Surrogate-model predictions

Formula	Space group	System	Functional	Result
WS2	P63/mmc	Zr migration by the interstitial mechanism, bulk 2H, charge +2	ML-estimated r2SCAN	activation energy for migration 1.53 eV
GaN	P63mc	Y(i) with charge +3, wurtzite	ML-r2SCAN	migration barrier 1.59 eV
bulk hexagonal BN	-	Al interstitial [0]	estimated r2SCAN	kinetic barrier to long-range diffusion 0.39 eV
AlN	P63mc	Ge_i with charge +2, wurtzite	ML-predicted HSE06	migration energy 1.03 eV
Si	-	diffusing Hf interstitials [+4], diamond-cubic	surrogate r2SCAN	diffusion barrier 1.68 eV
SiC	F-43m	Ba migration by the vacancy mechanism, 3C, on C's site, paired with a vacancy of C, charge +2	ML-predicted HSE06	activation energy for migration 5.78 eV
BeO	P63mc	Ge on interstitial sites, q = +2, wurtzite	ML-predicted HSE06	migration barrier 1.31 eV
bixbyite In2O3	-	Ti interstitial, q = +2	surrogate r2SCAN	diffusion barrier 1.6 eV
cubic zinc telluride	F$\bar{4}$3m	interstitial vanadium diffusion, zinc-blende, q = +2	ML-estimated r²SCAN	migration barrier 1.27 eV
Sc2O3	-	interstitial Ca [+2], bixbyite	surrogate r2SCAN	migration energy 1.85 eV
ZrO2	P21/c	B migration by the interstitial mechanism, monoclinic, charge -1	ML-estimated HSE06	energy barrier for diffusion (excluding formation) 1.74 eV
zinc-blende ZnSe	-	diffusing Sb interstitials [0]	ML-estimated r2SCAN	activation energy for migration 0.7 eV